Surrogate-model predictions

CrB(111) (Cmcm) covered by CuSe2(010) (Pnnm)
functional: ML-estimated r2SCAN+rVV10
work of separation: 1.62 J m⁻²